Machine-learning estimates, not calculations

ML-HSE06 hybrid DFT predicts that Ba on Al's site next to Li on Al's site in alpha-Al2O3 (space group R-3c) has a complex binding energy (neutral pair from neutral constituents, energy released on pairing) of 2.49 eV. ML-estimated HSE06 hybrid DFT predicts that a boron-on-gallium substitution paired with an interstitial nickel atom in zinc-blende GaAs has a complex binding energy ((B_Ga-Niᵢ)• formed from B_Ga× + Niᵢ•, energy released on pairing) of 0.12 eV. ML-predicted HSE06 hybrid DFT gives Al on B's site next to O on N's site in h-BN (space group P63/mmc) a complex binding energy (n-type limit, EF = Ec, energy released on pairing) of 3.16 eV. ML-estimated HSE06 hybrid DFT gives an interstitial nickel atom paired with an interstitial vanadium atom in diamond cubic Si (space group Fd3̄m) a complex binding energy (neutral pair from neutral constituents, energy released on pairing) of 0.42 eV. surrogate HSE06 hybrid DFT predicts that a beryllium-on-aluminum substitution paired with an indium-on-lanthanum substitution in rhombohedral LaAlO₃ has a complex binding energy (neutral pair from neutral constituents, energy released on pairing) of 0.16 eV. ML-estimated HSE06 hybrid DFT predicts that interstitial Cr next to interstitial F in CaF2 (space group Fm-3m) has a complex binding energy ((Crᵢ-Fᵢ)× formed from Crᵢ• + Fᵢ′, energy released on pairing) of 0.69 eV. ML-predicted HSE06 hybrid DFT predicts that C on Zr's site next to Hf on Zr's site in monoclinic ZrO2 (space group P21/c) has a complex binding energy ((C_Zr-Hf_Zr)′′′′ formed from C_Zr′′′′ + Hf_Zr×, energy released on pairing) of 0.13 eV. estimated HSE06 hybrid DFT predicts that a gallium-on-carbon substitution paired with a hydrogen-on-silicon substitution in 4H-SiC has a complex binding energy ((Ga_C-H_Si)′′ formed from Ga_C′ + H_Si′, energy released on pairing) of 2.18 eV.